Machine-learning estimates, not calculations

The V_O-K_i pair in monoclinic HfO2 was studied in surrogate HSE06 (remark: shallow levels aren't counted), where its 0/-1 thermodynamic level (from VBM) equals 5.2 eV.